Estimates for ideal, clean interfaces

| Compound | Functional | Remark | Work of separation [J/m²] |
|---|---|---|---|
| film of tetragonal Pd$_4$S(100) on cubic YPt$_3$(111) | ML-predicted r2SCAN+rVV10 | - | 3.5 |
| film of monoclinic CuAl(10$\bar{1}$) on hexagonal Ti$_3$AlC$_2$(0001) | ML-predicted r2SCAN+rVV10 | - | 3.7 |
| Cu3Au(111) on Zr-ended Zr2SnC(0001) (211 MAX structure) | ML-predicted r2SCAN+rVV10 | this method has passed no lab check, and failed one on pairs that react | 3.8 |
| Ca(111) on top of Ga$_2$O$_3$(0001) (corundum type) | ML-predicted r2SCAN+rVV10 | this method failed a lab check: a work of adhesion's change between two substrates | 2.5 |
| Zn(0001) on top of anti-CdI2-structured Nb$_2$C(0001) | ML-predicted r2SCAN+rVV10 | this method has passed no lab check, and failed one on pairs that react | 3.4 |
| Pm-3m ThRh3(111) on P4/nmm NdOBr(001) | ML-predicted r2SCAN+rVV10 | this method failed a lab check: work of separation | 0.6 |
| Cmcm TiSi2(010) on I4/mcm Mo5Si3(110) | ML-predicted r2SCAN+rVV10 | - | 4 |
| film of cubic KBr(110) on cubic BaSe(100) | ML-predicted r2SCAN+rVV10 | - | 0.4 |
| film of hexagonal MoP(0001) on cubic Ag(111) | ML-predicted r2SCAN+rVV10 | - | 3 |
| film of cubic NdHg(100) on tetragonal Nb$_5$Si$_3$(110) | ML-predicted r2SCAN+rVV10 | - | 2.9 |
| film of cubic La(111) on tetragonal Ni$_3$P(110) | ML-predicted r2SCAN+rVV10 | - | 2.9 |
| P63/mmc Mg(10-10) on R-3 MgTiO3(01-12) | ML-predicted r2SCAN+rVV10 | this method failed a lab check: work of separation | 1.1 |
| P42/mnm CrO2(100) on Pm-3m Sr3BiN(110) | ML-predicted r2SCAN+rVV10 | this method failed a lab check: work of separation | 2 |
| film of cubic YRh$_2$(110) on monoclinic Cu$_2$SiSe$_3$(010) | ML-predicted r2SCAN+rVV10 | this method failed a lab check: work of separation | 2.6 |
| film of cubic CeO$_2$(111) on monoclinic As$_2$Te$_3$(100) | ML-predicted r2SCAN+rVV10 | - | 0.3 |
| film of rhombohedral Zr$_3$O(10$\bar{1}$1) on orthorhombic Cr$_3$C$_2$(001) | ML-predicted r2SCAN+rVV10 | - | 3.9 |
| Cu(111) on ZrSi(210) (FeB structure) | ML-predicted r2SCAN+rVV10 | this method has passed no lab check, and failed one on pairs that react | 2.8 |
| film of rhombohedral RbLaSe$_2$(0001) on rhombohedral RbLuO$_2$(10$\bar{1}$4) | ML-predicted r2SCAN+rVV10 | - | 0.4 |
| film of trigonal MgAl$_2$C$_2$(0001) on trigonal CaMg$_2$As$_2$(0001) | ML-predicted r2SCAN+rVV10 | - | 0.8 |
| film of orthorhombic Cr$_3$C$_2$(001) on cubic CdF$_2$(110) | ML-predicted r2SCAN+rVV10 | this method failed a lab check: work of separation | 1.9 |
| Ni(001) on top of baryte-structured BaSO$_4$(100) | ML-predicted r2SCAN+rVV10 | this method failed a lab check: a work of adhesion's change between two substrates | 0.7 |
| film of cubic Au(110) on cubic YbIn(100) | ML-predicted r2SCAN+rVV10 | - | 3.1 |
| film of cubic Ti$_3$AlN(100) on trigonal BaMg$_2$Sb$_2$(0001) | ML-predicted r2SCAN+rVV10 | this method failed a lab check: work of separation | 1.5 |
| film of monoclinic Ni$_3$Sn$_4$(20$\bar{1}$) on orthorhombic Ru$_2$Si(001) | ML-predicted r2SCAN+rVV10 | - | 3.1 |